Approximate values from a learned model for materials that may not exist (not calculations)

Calculations on the I4/mmm Pt$_2$Si(100)/P-3m1 MgI$_2$(0001) interface with ML-r²SCAN+rVV10 (remark: this method failed a lab check) yield a work of interfacial separation of 0.37 J/m2. Calculations on Ba$_2$CrN$_3$ [P-1] with ML-r2SCAN (remark: without LO-TO splitting) yield a top zone-centre optical mode of 857 cm^-1. With ML-r²SCAN+U, we obtain for quadruple perovskite Cs$_4$Bi$_2$MnCl$_{12}$ a predicted band-gap energy of 3.40 eV. With ML-r²SCAN+rVV10, we obtain for monolayer PbI2 on Cr(110) an unrelaxed separation energy per unit area of 2.32 J/m2. Calculations on RbUVO$_6$ [C2] with ML-HSE06 yield a predicted band-gap energy of 3.95 eV. With ML-r²SCAN with hybrid band edges, we obtain for the Y$_{0.8}$Al$_{0.2}$O$_{1.5}$/monolayer WSe$_2$ heterojunction (remark: a learned potential made the glass; this method failed a lab check) an electron tunneling barrier of 2.67 eV. With ML-HSE06, we obtain for Na7CuSi8O8N8 [P1] a high-frequency dielectric constant of 3.00. Calculations on Ba$_2$Pd$_9$Sb$_3$ [C2/c] with ML-r2SCAN yield a plasma frequency of 2.61 eV.